README: all listed values are machine-learned estimates of what the stated method would give and should not be cited as calculations or measurements. Some random noise has been added.

The dopant segregation energy obtained with ML-DFT-r2SCAN for the Hf (hcp)/Si(001) heterointerface hosting the In_Si substitutional defect (remark: an idealized interface) is -1.5 eV.
For Ni at an interstitial site at the junction of Mo and Si(110) (remark: an idealized interface), ML-DFT-r2SCAN gives the dopant segregation energy (positive if the dopant prefers the semiconductor interior to every interface site) as about -1.93 eV.
For P substituting for Si at the buried interface of Ti₂In₅-covered Si(111) (remark: an idealized interface), the segregation energy (energy change on moving the dopant from inside the semiconductor to its most stable interface site) at the ML-DFT-r2SCAN level of theory is about -1.0 eV.
This section concerns an extra C atom between lattice sites located at the Ge(001)/a-Al₂Si₂O₇ boundary (remark: an idealized interface; a learned potential made the glass), whose dopant segregation energy in ML-DFT-r2SCAN is -3.0 eV.
Result for the B interstitial at the interface between a-ScTaO₄ and SiGe(001) (remark: an idealized interface; a learned potential made the glass), ML-DFT-r2SCAN level, segregation energy (final minus initial energy as the dopant leaves the semiconductor interior for the best interface site): -2.5 eV.
We report the ML-DFT-r2SCAN interface segregation energy (lowest-energy interface site minus semiconductor bulk site) for an interstitial H atom at the ErSi/Ge(110) interface (remark: an idealized interface) as -1.7 eV.
System: Rh₂Sb (relaxed from COD 7222905) on Si(110) with Na at an interstitial site at the interface (remark: an idealized interface); functional: ML-DFT-r2SCAN; best-site segregation energy (interface minus semiconductor interior): -1.5 eV.
If ML-DFT-r2SCAN is used for substitutional Zn sitting between the Mo film and the SiGe(001) surface (remark: an idealized interface), the resulting interface segregation energy (lowest-energy interface site minus semiconductor bulk site) is -0.7 eV.
Evaluating the interfacial segregation energy for one Ti atom in an interstitial position at the interface between ErPt₃ and SiGe(001) (remark: an idealized interface) with ML-DFT-r2SCAN gives -2.02 eV.
The value we adopt for the ML-DFT-r2SCAN solute segregation energy (energy with the dopant at its preferred interface site less that with it in the semiconductor) of the K/Si(111) interface with P on a host lattice site (remark: an idealized interface) is -1.68 eV.
When interstitial Mo in the interfacial region of Hf (hcp)/SiGe(001) (remark: an idealized interface) is treated with ML-DFT-r2SCAN, the segregation energy (best interface site versus semiconductor bulk, negative values favour pile-up) is -3.9 eV.
Next is the Be_Ge substitutional defect at the Ge(001) face beneath a layer of CaSi (CrB type) (remark: an idealized interface), where ML-DFT-r2SCAN puts the energy of segregation (dopant at the optimal interface site minus dopant in the semiconductor) at about -0.8 eV.
For the Yb/Ge(111) heterointerface hosting one S atom in an interstitial position (remark: an idealized interface), ML-DFT-r2SCAN gives the interface segregation energy (lowest-energy interface site minus semiconductor bulk site) as about -4.1 eV.
The predicted interface segregation energy (lowest-energy interface site minus semiconductor bulk site) for an interface between La and Si(001) containing a substitutional Sn atom (remark: an idealized interface), using ML-DFT-r2SCAN, is about -0.6 eV.
For an interstitial H atom at an interface site in the Pt (fcc)/Si(111) stack (remark: an idealized interface), the segregation energy (negative when the best interface site is more stable than a site inside the semiconductor) at the ML-DFT-r2SCAN level of theory is -1.7 eV.
For one Ge atom in place of a host Si atom at the plane of contact between Nb₂Se (relaxed from COD 2106860) and Si(001) (remark: an idealized interface), the ML-DFT-r2SCAN best-site segregation energy (interface minus semiconductor interior) is 0.1 eV.
Our ML-DFT-r2SCAN estimate of the bulk-to-interface segregation energy for a single Cl interstitial at the interface that Si(111) forms with BaGe (relaxed from COD 2311050) (remark: an idealized interface) is -6.6 eV.
